| Formula | Theory | Remark | Ideal work of separation (W$_{sep}$) [J/m2] |
|---|---|---|---|
| L10 MnPt(110) deposited on hexagonal Zr$_{3}$Al$_{3}$C$_{5}$(0001) | ML-r2SCAN+rVV10 | this method failed a lab check | 3.25 |
| hexagonal LaSeF(10-10) deposited on hexagonal CdSe(10-10) | ML-r2SCAN+rVV10 | this method failed a lab check | 0.48 |
| Fm-3m Tl2PtCl6(111) on P-3m1 Tm2O2S(0001), fit 3 | ML-r2SCAN+rVV10 | this method failed a lab check | 0.35 |
| hexagonal NbSi$_{2}$(0001) deposited on cubic Sc$_{2}$O$_{3}$(110) | ML-r2SCAN+rVV10 | this method failed a lab check | 1.48 |
| I-42d AgInS2(101) on R-3m SrCN2(11-20) | ML-r2SCAN+rVV10 | this method failed a lab check | 0.81 |
| hexagonal MnAs(10-10) deposited on perovskite YScO$_{3}$(100) | ML-r2SCAN+rVV10 | this method failed a lab check | 1.01 |
| Pa-3 FeS2(100) on I41md TaAs(103) | ML-r2SCAN+rVV10 | this method failed a lab check | 1.32 |
| cubic GaN(110) deposited on tetragonal Ti$_{5}$Te$_{4}$(100), lattice match 3 | ML-r2SCAN+rVV10 | this method failed a lab check | 0.82 |
| monoclinic La$_{2}$Si$_{2}$O$_{7}$(001) deposited on hexagonal NbSi$_{2}$(0001) | ML-r2SCAN+rVV10 | this method failed a lab check | 1.40 |
| hexagonal AlB$_{2}$(10-12) deposited on orthorhombic CsS(101) | ML-r2SCAN+rVV10 | this method failed a lab check | 0.66 |
| tetragonal HfH$_{2}$(101) deposited on tetragonal LuPO$_{4}$(110) | ML-r2SCAN+rVV10 | this method failed a lab check | 0.96 |
| L12 CuAu$_{3}$(100) deposited on cubic LaRh$_{2}$(100) | ML-r2SCAN+rVV10 | this method failed a lab check | 3.27 |